Approximate values from a learned model for possibly hypothetical materials (not calculations).

At the ML-HSE06+SOC level, Zn0.9375Cd0.0625S0.375Se0.625/Ga0.0625Al0.9375P, strained to GaAs0.625Sb0.375 (001) (remark: this method failed a lab check) shows a valence band offset of Zn0.9375Cd0.0625S0.375Se0.625 with respect to Al0.9375Ga0.0625P of -0.3 eV.
According to ML-DFT (r2SCAN), a largely disordered Ru3Cr electrode on amorphous ZrO2 (remark: a learned potential made the glass; this method failed a lab check) has an effective work function (EWF) of 4.3 eV.
At the ML-hybrid DFT (HSE06) level, monoclinic SnIn3V8O7 [P2/c, no. 13] shows a predicted E_gap of 0.0 eV.
According to ML-r2SCAN+rVV10 with HSE06 band edges, the Sc(0001)/Al2O3(100) (β-gallia structure) interface has an Ec − EF at the interface of 1.5 eV.
At the ML-DFT (r2SCAN) level, the (310) surface of La3NiCu3 [C2/m] shows an E_surf of 0.9 J/m2.
According to ML-DFT (r2SCAN), Vac_O× in monoclinic NbCuO3 [P21/c, no. 14] (O-rich conditions) has an E_f of 4.6 eV.
At the ML-DFT (r2SCAN) level, the (110) facet of monoclinic ZnSrS2 [C2/c, no. 15] shows an E_surf of 0.5 J/m2.
At the ML-r2SCAN+rVV10 level, a Pt(110)/GdSb(100) stack, fit 2 (remark: this method failed a lab check) shows a work per unit area to separate the interface into two free surfaces of 3.2 J/m2.
According to ML-r2SCAN+rVV10, I41/amd ZrSiO4(100) on P42/mnm RuO2(110) (remark: this method failed a lab check) has a work per unit area to separate the interface into two free surfaces of 1.2 J/m2.
At the ML-r2SCAN with HSE06 band edges level, Ge on As's site in KCu4AsS4 [P21] (in the growth that favours it most) (remark: further charges may be stable) shows an energy of defect formation with the Fermi level at the gap centre of 0.6 eV.
According to ML-r2SCAN+rVV10, amorphous Si44Al34Ca22 oxide (remark: a learned potential made the glass) has an energy of formation ΔEf of -3.2 eV per atom.
At the ML-DFT (r2SCAN) level, orthorhombic YMgO4B [Pnma, no. 62] shows a predicted E_gap of 5.0 eV.